Within ML-r2SCAN, the (12-32) facet of B2 Ba1 Na1 O6 Y1 [R-3] is found to have an ionization potential of 4.86 eV.

Within ML-r²SCAN+U, the (1 0 0) facet of O5 Ti1 Tl1 V1 [Pna2_1] is found to have an ionization potential of 6.82 eV.